A machine-learned model estimated all of the following values to approximate the stated functional; they are not calculations or measurements. Some random noise has been added.

In the case of Pt-ended PtCoO2(0001) (delafossite structure) covered first with 8.3e14 B atoms per square centimetre and then with Co(0001) (remark: not checked against measurements), the work of separation (relaxed separated slabs minus the joined interface, per unit area, with the impurity on its preferred side) from ML-estimated r2SCAN is 4.9 J/m2.
In ML-estimated r2SCAN+rVV10, the relaxed work of adhesion associated with YTaO4(010) (M′-fergusonite structure) coated with Ir(111), with a sheet density of 1.1e15 Al atoms per cm² at the boundary (remark: this method failed a lab check: a work of adhesion's change between two substrates) is 1.3 J/m².
The predicted relaxed work of separation (cost per unit area of detaching the film, with the impurity on the more favourable face) for Ir(111) on anti-CdI2-type Ta2C(0001) with N at a dose of 8.6e14 cm^-2 where the two meet (remark: not checked against measurements), using ML-estimated r2SCAN, is 2.1 J/m².
As for Re(0001) on rock salt-type NbN(001) with B at 12.4 atoms per nm² where the two meet (remark: this method has passed no lab check, and failed one on pairs that react), the relaxed film-substrate work of separation with ML-estimated r2SCAN+rVV10 comes out at 3.03 J/m2.
ML-estimated r2SCAN | Ti(0001) in contact with rock salt-type ScN(001) across an interface containing H at 12.9 atoms per nm² (remark: not checked against measurements) | separation energy per unit area (after relaxation, impurity kept on the side that minimizes the energy) | 2.32 J/m2
ML-estimated r2SCAN predicts the interfacial work of separation (both surfaces relaxed, impurity retained by the one that binds it more strongly) for Al-ended LiAlO2(101) (γ-LiAlO2 structure) coated with In(101), with O at an areal density of 9.6 nm^-2 at the boundary (remark: not checked against measurements) to be 2.1 J/m².
We report the ML-estimated r2SCAN+rVV10 relaxed adhesion energy (work per area to split the interface, minimized over which surface keeps the impurity) for Cr(110) bonded to Ta2C(01-12) (anti-CdI2 structure) with N at a dose of 5.9e14 cm^-2 in between (remark: this method has passed no lab check, and failed one on pairs that react) as 3.6 J/m2.
Here the relaxed work of separation (cost per unit area of detaching the film, with the impurity on the more favourable face) for the Cr(110)/LiCl(001) (rock salt structure) boundary decorated with 9.7 atoms of N per square nanometre (remark: not checked against measurements) is given by ML-estimated r2SCAN as about 0.3 J/m².
